Estimates, from a fitted model

Columns: ML-estimated band-gap energy [electron volts]; ML-estimated highest phonon frequency [cm-1]
RbIn0.8Sm0.2GeSe4 | 2.16 300
SrBr$_{2}$O$_{4}$ | 3.19 760
Ba0.92Cd0.08Se2 | 1.79 250
CaLa$_{2}$WO$_{7}$ | 3.59 830
Sr$_{2}$Eu$_{3}$W$_{2}$O$_{8}$F$_{5}$ | 1.88 750
Cu0.881Ga5.544Se7.1205O0.4545 | 1.90 410
In$_{0.53}$Ga$_{0.3404}$Sn$_{0.0296}$Al$_{0.1}$As | 0.91 340
TlSr$_{2}$GdO$_{5}$ | 2.79 610
Cu$_{0.7}$Ni$_{0.3}$Bi$_{2}$O$_{4}$ | 1.70 640
CsPbBr0.78Cl2.22 | 2.76 160
SbSe$_{0.8}$Pt$_{0.2}$I | 1.28 240
Mn0.4875Y0.1625Ge1.07Bi1.99Te5 | 0.28 180
Ca$_{2}$Y$_{2}$S$_{5}$O$_{10}$ | 4.29 910
CdTeCl | 2.26 230
Pnma Sn0.18Ge0.82S | 1.46 330
Sr$_{2}$PtGe$_{2}$O$_{7}$ | 3.18 860
ZnH8SeS8 | 3.07 2200
Cs$_{2}$ZrSe$_{3}$ | 1.92 270
KSrAlH$_{6}$ | 3.77 1500
Pnma ErGaS$_{3}$ | 2.75 380
Ba3SbP | 1.00 240
In0.81Ga0.19As | 0.52 240
SrNb$_{2}$Sb$_{2}$O$_{11}$ | 3.25 920
Dy$_{2}$Se$_{3}$ (dysprosium sesquiselenide) | 1.82 210